Q: What does ML-r2SCAN+U give for the (112) face of monoclinic BaMnCoF₆ (C2/c) (from the bulk band edges)?
A: The ionization potential is 5.66 eV.